ML-r2SCAN meta-GGA predicts that Au4Ni2Zr3 [P-62m] has an ε″(633 nm) of 20.7.
ML-r2SCAN+rVV10 with HSE06 band edges gives Sb on Se's site in MgCdSe2 [P3m1] (in the growth that favours it most) (remark: further charges may be stable) an E_form at the VBM (q = +2) of 0.75 eV.
ML-r2SCAN meta-GGA gives the Fe7Ge(0001) surface [R-3m] an average surface stress (fxx + fyy)/2 (positive in tension) of 2.04 N/m.
ML-r2SCAN meta-GGA gives Sc6Mn5Fe [P4mm] a cohesive energy per atom of 3.77 eV per atom.
ML-r2SCAN meta-GGA gives AuRhTi2 [Amm2] a D(EF) of 0.694 per eV per atom.
ML-r2SCAN + SOC gives BaSeS3 [P21/m] a valence-band spin-splitting strength αv of 0.0000 eV Å.
ML-r2SCAN meta-GGA predicts that Mg4Pd2GeIn [P-6m2] has a smallest principal Drude plasma energy ħω_p of 1.89 eV.
ML-r2SCAN meta-GGA predicts that Ac6Sr13F43 [R3] has a mh* along c of 11.7 m_e.